Estimates from a network trained on simulations for known or invented materials (not calculations)

Q: What does ML-r²SCAN give for the (101) face of barium aluminum tantalum oxide (Ba4AlTaO8) (Cmmm) (from the bulk band edges)?
A: The ionization potential is 3.9 eV.

Q: What does ML-r²SCAN give for the (001) surface of HgCr2(P2O7)2 (P-1) (from the bulk band edges)?
A: The ionization potential is 7.2 eV.

Task: estimate the ML-HSE06 result for the (10-14) face of lithium tantalum oxide (LiTaO3) (R-3) (from the bulk band edges).
Answer: ionization potential 8.9 eV

Task: estimate the ML-HSE06 result for the (100) surface of CaSi2O5 (C2/c) (from the bulk band edges).
Answer: ionization potential 7.8 eV

Q: What does ML-r²SCAN give for the (001) face of TiO(SeO4)·H2O (P212121) (from the bulk band edges)?
A: The ionization potential is 8.3 eV.

Q: What does ML-r²SCAN give for the (110) face of Cs1 Li1 O7 P2 Zn1 (Pmc21) (from the bulk band edges)?
A: The ionization potential is 6.7 eV.

Task: estimate the ML-HSE06 result for the (103) face of Al1 B3 O7 Sr1 (Cmme) (from the bulk band edges).
Answer: ionization potential 8.4 eV

Q: What does ML-HSE06 give for the (100) face of Ca1 O8 P2 Ti1 (C2/m) (from the bulk band edges)?
A: The ionization potential is 10.2 eV.